Approximate values: calculated results with some random noise added.

The φ_Bp obtained with approximate r2SCAN with HSE06 band edges for TaRu/CdZnTe2(001) (remark: this method failed its lab check) is 0.68 eV.
For In0.8125Al0.1875As0.8125Sb0.1875/Al0.0625In0.9375As (substrate: GaSb(001)), we find the approximate HSE06 + spin-orbit coupling conduction band step from the first layer to the second layer to be -0.42 eV.
For monolayer ZrSe3 on Pt(110) (remark: the sheet didn't stay whole), the unrelaxed work of separation W_sep at the approximate r2SCAN+rVV10 level of theory is 1.9 J m-2.
In approximate r²SCAN, the unrelaxed work of separation associated with a largely disordered Au3Re electrode on a-Al2O3, with 4.5 O/nm² at the interface (remark: a learned potential made the glass) is about 1.85 J m-2.
Property: segregation energy relative to the bulk; system: the In-doped a-Ti0.33(Si,Ge)0.67/Si0.5Ge0.5 interface (sample 2, dopant on Si site 2 in layer 1, coordination 1 Ti + 2 Ge + 2 Si); approximate HSE06 + spin-orbit coupling value: -1.04 eV.
For a system consisting of the P_Si–O_C pair in 3C-SiC, the approximate r²SCAN E_rel (lowest found at r = 3.61 Å, q = +3, zero at the nearest pair) is about -0.65 eV.
The dopant segregation energy (interface minus Ge bulk) obtained with approximate r²SCAN for P substituting for Ge or Si at the interface of Ge grown on Si0.25Ge0.75(001) (1.59 x 10^14 cm^-2) (remark: the alloy is an ordered stand-in) is -0.01 eV.
At the approximate HSE level, the binding energy E_b (neutral pair from neutral constituents, energy cost of separating the pair) for the N_O–N_O pair in bixbyite Sc2O3 is 2.4 eV.
